Compound & Space group & Case & Functional & IP [eV] \\
\hline
Cs3EuSc2O6 & C2/m & (001) slab & ML-DFT-r2SCAN & 1.4 \\